Surrogate-model predictions

elemental silicon, (Be_i–N_i) defect complex
functional: ML-estimated hybrid DFT (HSE06)
pairing energy for neutral pair from neutral constituents (positive means attraction): 1.74 eV

monoclinic hafnium(IV) oxide (space group P21/c, monoclinic), (Li_Hf–Lu_Hf) defect complex
functional: ML-predicted hybrid DFT (HSE06)
pairing energy for (Li_Hf-Lu_Hf)^+ formed from Li_Hf^+ + Lu_Hf^0 (positive means attraction): 0.88 eV

baddeleyite (zirconium(IV) oxide), (Lu_Zr–V_O) defect complex
functional: ML-predicted hybrid DFT (HSE06)
pairing energy for Fermi level at the host's own trapped hole's level (positive means attraction): 0.2 eV

alpha-aluminum(III) oxide (space group R-3c, rhombohedral), (Fe_Al–Si_Al) defect complex
functional: surrogate hybrid DFT (HSE06)
pairing energy for Fermi level at the valence band maximum (positive means attraction): -0.83 eV

monoclinic gallium sesquioxide, (I_O–Zr_Ga) defect complex
functional: estimated hybrid DFT (HSE06)
pairing energy for Fermi level in the middle of the gap (positive means attraction): -0.68 eV